Rough figures, taken from calculations and perturbed at random

approximate HSE06 hybrid DFT predicts that Mg on Hf's site next to interstitial H in monoclinic HfO2 (space group P21/c) has a charge-state transition level (-3/-1) referenced to the VBM of 5.22 eV. approximate HSE06 hybrid DFT predicts that the Si_C-H_i complex in 4H-SiC has a binding energy of the complex (EF at the VBM, positive = bound) of 0.03 eV. approximate HSE06 hybrid DFT gives the Ga_Si-Co_i complex in diamond cubic Si a binding energy of the complex (EF at the CBM, positive = bound) of 0.65 eV. approximate r2SCAN meta-GGA predicts that Co_i diffusion in monoclinic ZrO2 (space group P2_1/c, #14) (q = +3, unpaired electrons: 2) (remark: If the spin changes on the way, to 4 unpaired electrons, the barrier in r2SCAN could be as low as 2.93 eV) has a barrier to migration along the (1 0 0) plane of 3.51 eV. approximate HSE06 hybrid DFT predicts that the S_O-Zr_Ga complex in β-Ga2O3 (space group C2/m, #12) has a charge-state transition level (+1/+3) referenced to the VBM of 1.41 eV. approximate HSE06 hybrid DFT predicts that the Ca_Ga-Mg_Ga complex in hexagonal GaN (remark: the host may rearrange around Ca_Ga–Mg_Ga(+1)) has a binding energy of the complex (Ca_Ga[+1] + Mg_Ga[0] -> (Ca_Ga–Mg_Ga)[+1], positive = bound) of 0.71 eV. approximate HSE06 hybrid DFT gives Ga_i diffusion in θ-Al2O3 (space group C2/m, #12) (q = +1) a [0 1 0] migration barrier of 0.88 eV. approximate HSE06 hybrid DFT predicts that Ag on Zn's site next to Ga on Zn's site in wurtzite ZnO (space group P63mc) has a binding energy of the complex (Ag_Zn[0] + Ga_Zn[+1] -> (Ag_Zn–Ga_Zn)[+1], positive = bound) of -0.02 eV.